Values estimated by a neural network for materials that may not exist:

ML-r²SCAN+rVV10 with HSE06 band edges gives orthorhombic perovskite-type LaInO3(010) with a Ru(0001) overlayer an n-type barrier height of 1.8 eV. ML-r²SCAN+rVV10 with HSE06 band edges predicts that rock salt-type CaO(001) with a Pd(001) overlayer has an n-type barrier height of 3.1 eV. ML-r²SCAN+rVV10 with HSE06 band edges gives rock salt-type CaO(110) with a Sn(100) overlayer an n-type barrier height of 1.8 eV. ML-r²SCAN+rVV10 with HSE06 band edges gives Ag(001) on CaTiO3(001) (orthorhombic perovskite structure) an n-type barrier height of 0.3 eV. ML-r²SCAN+rVV10 with HSE06 band edges predicts that scheelite-type CaWO4(112) with an Ag(001) overlayer has an n-type barrier height of 1.2 eV. ML-r²SCAN+rVV10 with HSE06 band edges gives orthorhombic perovskite-type NaTaO3(120) with a Cu(111) overlayer an n-type barrier height of 0.2 eV. ML-r²SCAN+rVV10 with HSE06 band edges gives Ir(111) on Li2SiO3(100) (lithium metasilicate structure) an n-type barrier height of 4.3 eV. ML-r²SCAN+rVV10 with HSE06 band edges gives ZrO2(−111) (baddeleyite type) with a Cu3Au(111) overlayer an n-type barrier height of 1.6 eV.